Estimates, from a fitted model

For each compound: ML-estimated band gap energy [eV]; ML-estimated highest optical phonon frequency [cm⁻¹]; ML-estimated Debye temperature [K]; ML-estimated tensile modulus [GPa]; ML-estimated melting point [kelvins]
Zn₁.₉₅Be₁.₀₅P₂: 1.6 492 437 127 1467
BaO₀.₉₉S₀.₀₁ (Fm-3m): 4.2 156 287 95 2211
Cu₀.₉₄Ag₀.₀₆P₂: 1.5 495 401 124 1052
Ag₄GeS₄ (Pnma): 1.9 391 170 29.7 953
SbRuS: 1.0 415 420 219 1545
DyHoO₈V₂: 3.6 900 413 137 1995
Ga₀.₉₄Dy₀.₀₆VO₄: 3.1 989 471 120 1336
K₂RbPrAg₆S₆: 1.9 298 200 45.2 1170
Te₄GeNb₂: 0.23 272 210 78 1357
Lu₃Sc₂Al₃O₁₂: 6.1 824 555 245 2283
K₃Ta₂SbSe₁₁: 1.5 304 154 24.5 932
ScTlAs₂O₇: 4.2 959 333 80 1337
Cs₂ErAgBr₆: 4.1 195 136 24.3 966
Zn₃B₁.₂Ga₀.₈O₆: 3.2 1077 463 131 1579
Zn₃InCO₃F₇: 5.5 1181 364 86 1116
KAs₂I₃O₁₃: 3.9 915 264 52 755
K3Na4Zr3BF22: 8.2 742 305 39.9 887
Zn₃Sb₄Se₉ (Pnma): 1.2 245 190 41.2 882
KSn₀.₁Ge₀.₉F₃: 4.6 573 223 25.4 582
GaTe₀.₄₈Se₀.₅₂: 1.7 297 193 42.9 1108
Br2.4Cl0.6As: 3.5 315 120 13.6 290
Ba2SiSe4: 3.0 431 186 40.2 1506
RbEuSnS₄: 1.6 372 183 31.7 1125
DyBiO₃: 2.9 611 285 112 1690